# Output of a DFT surrogate for known or invented materials (not first-principles results)

At the ML-r²SCAN level, K$_2$Re$_3$Se$_6$ [C2/c, monoclinic] shows a predicted band gap E$_g$ of 1.5 eV.
At the ML-r2SCAN with HSE06 band edges level, Pt on Si's site in Si [Fd-3m] (remark: further charges may be stable) shows a (0/1-) acceptor level above the valence band of 1.0 eV.
At the ML-r²SCAN level, Y3Mn2Sc3 [P-62m] shows a shear elastic modulus of 26 GPa.
At the ML-r²SCAN level, the PbCu/a-Al$_2$O$_3$ interface (remark: a learned potential made the glass; this method failed a lab check) shows an effective gate work function φ$_m$,eff of 4.1 eV.
According to ML-r2SCAN+rVV10, orthorhombic FeAl$_3$Si$_2$(001) deposited on cubic InAs(110) (remark: this method failed a lab check) has a work of separation (WoS) of 1.5 J m-2.
At the ML-r²SCAN level, Mg13O12(O2) [Cm] shows a hole effective mass of 4 m_e.
At the ML-r2SCAN+rVV10 with HSE06 band edges level, the fcc Cu(111)/tetragonal InGaP$_2$(100) [zincblende (110)] interface (remark: this method failed a lab check) shows a barrier height Φ$_{Bn}$ of 0.8 eV.
At the ML-r²SCAN level, PuV4S8 [P-4m2] shows a compression modulus of 68 GPa.
At the ML model of a dielectric-dependent hybrid + spin-orbit coupling level, an Ag$_{0.5}$Na$_{0.5}$TaO$_3$/SrSnO$_3$ heterostructure, (001) orientation, at the in-plane lattice constant of NaNbO$_3$ (remark: this method failed a lab check) shows a VBO (first layer relative to the second layer) of 1.3 eV.
At the ML-r²SCAN level, Nd$_2$YV$_9$O$_{27}$ [P2$_1$/m, monoclinic] shows a static ε$_r$ of 12.
At the ML-GGA-PBEsol level, Hf$_6$VC$_8$ [Fm$\bar{3}$m, cubic] shows a formation energy from the elements of -0.7 eV atom⁻¹.
At the ML-r2SCAN+rVV10 level, amorphous Al81As19 oxide (remark: a learned potential made the glass) shows a mass per unit volume of 3.6 g/cm³.
According to ML-r²SCAN, SrSi$_2$O$_5$ [P3m1, trigonal] has a formation energy from the elements of -3.1 eV atom⁻¹.
At the ML-r2SCAN+rVV10 level, BeIn$_2$HgGe$_2$Au$_2$Se$_8$ [C2/m, monoclinic] (remark: without LO-TO splitting) shows a highest Γ-point phonon frequency of 507 1/cm.
At the ML-r2SCAN with HSE06 band edges level, the point defect Al$_{\mathrm{O}}$ in yttrium tungstate (Y$_2$W$_3$O$_{12}$) [Pbcn, orthorhombic] (remark: further charges may be stable) shows a (0/1-) acceptor level above the valence band of 4.8 eV.
According to ML-r2SCAN+rVV10, Cs$_3$Ta$_3$Sb$_4$P$_2$ [C2/c, monoclinic] has a compression modulus of 26 GPa.